Neural-network predictions (not first-principles results)

La$_2$Pt$_4$AgSb$_3$ in P$\bar{4}$m2
functional: ML-r²SCAN
estimated energy band gap: 0.00 eV

Hg3OS2 in Cc, (101) surface
functional: ML-r²SCAN
ionization energy: 5.84 eV

KScAl2As2O10 in R3
functional: ML-r²SCAN
compression modulus: 78 GPa

WMo2Tc in Fm-3m, (210) surface
functional: ML-r²SCAN
workfunction: 4.23 eV

Sr$_2$InGaO$_5$ in Pnma, H$_{i}$ center
functional: an ML model of the study of a defect (r²SCAN, against HSE06's band edges)
remark: further charges may be stable
E$_f$(defect) at E$_F$ = (E$_V$ + E$_C$)/2 for the most favorable chemical potentials: 0.44 eV

Ru$_5$Si in P4/mmm
functional: ML-r²SCAN
ρ(300 K): 19.6 μΩ cm

La2YAg3Te6 in I-42d, La vacancy
functional: ML-r²SCAN+rVV10 with HSE06 band edges
remark: further charges may be stable
acceptor ionization energy (-/0): 0.05 eV

Y8BTe6H6N5 in Pnma
functional: ML-r²SCAN and r²SCAN+rVV10
ε$_∞$: 7.39